Surrogate-model predictions for known or invented materials (not calculations)

Calculations on the (101) surface of trichlorosulfonium tetrachloroaluminate (AlSCl₇) [Pc, monoclinic] with an ML model of the study of adsorption in HSE06+D4 (starting from r2SCAN+rVV10's structures) yield an adsorption energy ΔE_H calculated with HSE06+D4 of 0.47 eV.

Calculations on Sr₃V₂O₈ (0001) [R-3m] on a Si (111) [Fd-3m] substrate with ML-r2SCAN+rVV10 with HSE06 band edges yield a valence band offset (Sr₃V₂O₈ relative to Si) of -2.04 eV.